Machine-learning estimates, not calculations

[ML-r2SCAN+rVV10] I4/mmm Mn3Ga(001) on I4/mcm Ba3TiS5(001) (remark: this method failed a lab check: work of separation): work of separation = 0.99 J/m^2
[ML-r2SCAN+rVV10] hexagonal Sc5Si3(0001) on a cubic ZnSe(111)A substrate (remark: this method failed a lab check: work of separation): work of separation = 2.24 J/m^2
[ML-r2SCAN+rVV10] β-W(110) on a rhombohedral AlF3(10-14) substrate (remark: this method failed a lab check: work of separation): work of separation = 1.11 J/m^2
[ML-r2SCAN+rVV10] Fm-3m TaC(100) on P21/m HfTe3(001): work of separation = 0.95 J/m^2
[ML-r2SCAN+rVV10] wurtz-stannite Cu2ZnSiS4(010) on a tetragonal Cs2HgO2(110) substrate: work of separation = 0.36 J/m^2
[ML-r2SCAN+rVV10] fcc Pt(100) on a cubic ZnSe(110) substrate (remark: this method failed a lab check: work of separation): work of separation = 2.12 J/m^2
[ML-r2SCAN+rVV10] cubic Yb(100) on a tetragonal Pd4Se(110) substrate: work of separation = 3.47 J/m^2
[ML-r2SCAN+rVV10] P63/mmc Ta2GaC(0001) on Im-3m Cr(110): work of separation = 4.83 J/m^2
[ML-r2SCAN+rVV10] Pnma Pt2Ge3(100) on P-3m1 MgAl2C2(10-11) (remark: this method failed a lab check: work of separation): work of separation = 2.14 J/m^2
[ML-r2SCAN+rVV10] orthorhombic SrRuO3(010) on a cubic LaNi2(100) substrate: work of separation = 3.95 J/m^2
[ML-r2SCAN+rVV10] Zr(0001)/HfO2(001) (baddeleyite structure) (remark: this method failed a lab check: a work of adhesion's change between two substrates): work of separation = 2.61 J/m^2
[ML-r2SCAN+rVV10] zinc-blende BeTe(110) on a tetragonal PbTiO3(210) substrate: work of separation = 0.76 J/m^2